These calculated values have been blurred a little, so none is exact

With approximate HSE06, we obtain for Zn on Ga's site next to interstitial Ga in wurtzite GaN [P63mc] (remark: Zn_Ga–Ga_i(+2) has rearranged away from the named sites) a complex binding energy with E_F at mid-gap of 3.62 eV.

Calculations on C on the O sublattice as a nearest neighbour of C at a site normally held by O in alpha-quartz SiO2 [P3221] with approximate HSE06 yield a charge-neutral pair binding energy of 4.9 eV.

Calculations on a vacant Ga site beside Zr substituting for Ga in β-Ga2O3 with approximate HSE06 (remark: the host may rearrange around Zr_Ga–v_Ga(+1); Zr_Ga–v_Ga can rearrange into a lower defect) yield a +1/0 level relative to the VBM of 1.3 eV.

Calculations on Y substituting for Hf adjacent to H at an interstitial site in HfO2 [Pca21] with approximate HSE06 yield an energy lowering upon pairing, Y_Hf(-1) + H_i(-1) → Y_Hf–H_i(-2) of 0.53 eV.

With approximate HSE06, we obtain for a single S atom replacing C as a nearest neighbour of the S_C substitutional defect in 4H-SiC a depth of the +1/0 level below the CBM of 0.29 eV.

Calculations on a vacancy on the Al site next to an O vacancy in α-Al2O3 with approximate HSE06 (remark: v_Al–v_O(+3) can rearrange into a lower defect; the host may rearrange around v_Al–v_O(+3); the host may rearrange around v_Al–v_O(+2)) yield a +3/+2 charge-state transition energy above the VBM of 0.65 eV.

With approximate HSE06, we obtain for the first-neighbour pair formed by the O monovacancy and La at a site normally held by Zr in Hf0.5Zr0.5O2 in hafnia's polar orthorhombic form, with Hf and Zr in alternate (001) planes a (+1/0) level measured from the valence band maximum of 3.96 eV.

Calculations on Sb on Si's site next to Zn on Si's site in diamond cubic Si with approximate HSE06 yield a defect-pair binding energy for Sb_Si(+1) + Zn_Si(-1) → Sb_Si–Zn_Si(0) of 0.97 eV.